ML-r2SCAN with HSE06's shift gives Al/Ge-doped SnO2 glass (10 cation % Al and 10 cation % Ge) (remark: a learned potential made the glass; this method failed a lab check) a refractive index (633 nm) of 2.026.
ML-r2SCAN with HSE06's shift gives amorphous S42Ge42Hf16 oxide (remark: a learned potential made the glass; this method failed a lab check) a refractive index (633 nm) of 1.672.